A fitted model's guesses (not calculations)

According to ML-r2SCAN+rVV10, Fm-3m AgBr(110) on F-43m BeTe(110) (remark: this method failed a lab check) has a work of separation per unit area of 0.87 J m-2.

According to ML-r2SCAN+rVV10, a rhombohedral PtTe (0001)/cubic LiBr (110) stack (remark: this method failed a lab check) has a work of separation per unit area of 0.25 J m-2.

According to ML-r2SCAN+rVV10, a cubic VRh$_3$ (111)/cubic MgO (100) stack (remark: this method failed a lab check) has a work of separation per unit area of 1.06 J m-2.

At the ML-r2SCAN+rVV10 level, a tetragonal Sn (110)/TiSi$_2$ (111) (Fddd) stack (remark: this method failed a lab check) shows a work of separation per unit area of 1.45 J m-2.

According to ML-r2SCAN+rVV10, a monoclinic Sc$_2$Si$_2$O$_7$ (110)/orthorhombic YBO$_3$ (100) stack (remark: this method failed a lab check) has a work of separation per unit area of 1.53 J m-2.

According to ML-r2SCAN+rVV10, a cubic BaO (100)/hexagonal Mg$_3$BN$_3$ (10$\bar{1}$0) stack (remark: this method failed a lab check) has a work of separation per unit area of 0.97 J m-2.

At the ML-r2SCAN+rVV10 level, a hexagonal Er (0001)/orthorhombic Rb$_2$S$_5$ (001) stack (remark: this method failed a lab check) shows a work of separation per unit area of 3.86 J m-2.

At the ML-r2SCAN+rVV10 level, a trigonal TiTe$_2$ (0001)/trigonal SiO$_2$ (01$\bar{1}$1) stack (remark: this method failed a lab check) shows a work of separation per unit area of 0.23 J m-2.

At the ML-r2SCAN+rVV10 level, a cubic Pt (111)/cubic NiAl (111) stack, lattice match 3 (remark: this method failed a lab check) shows a work of separation per unit area of 4.36 J m-2.

According to ML-r2SCAN+rVV10, a cubic KH (100)/rhombohedral BaB$_2$O$_4$ (11$\bar{2}$0) stack (remark: this method failed a lab check) has a work of separation per unit area of 0.57 J m-2.

According to ML-r2SCAN+rVV10, Im-3m W(110) on P21/c Pb2O3(100) (remark: this method failed a lab check) has a work of separation per unit area of 3.15 J m-2.

According to ML-r2SCAN+rVV10, a hexagonal Ti (10$\bar{1}$0)/triclinic Ca$_2$V$_2$O$_7$ (101) stack (remark: this method failed a lab check) has a work of separation per unit area of 3.42 J m-2.

At the ML-r2SCAN+rVV10 level, a cubic Nb$_3$Pt (100)/cubic LaRu$_2$ (111) stack (remark: this method failed a lab check) shows a work of separation per unit area of 3.83 J m-2.

According to ML-r2SCAN+rVV10, a tetragonal ZrH$_2$ (101)/rhombohedral NaTmS$_2$ (10$\bar{1}$4) stack (remark: this method failed a lab check) has a work of separation per unit area of 0.77 J m-2.

At the ML-r2SCAN+rVV10 level, a cubic GeTe (111)/tetragonal InGaSb$_2$ (100) [zincblende (110)] stack (remark: this method failed a lab check) shows a work of separation per unit area of 0.61 J m-2.

According to ML-r2SCAN+rVV10, a cubic YPd$_3$ (100)/orthorhombic ThSe$_2$ (100) stack (remark: this method failed a lab check) has a work of separation per unit area of 1.81 J m-2.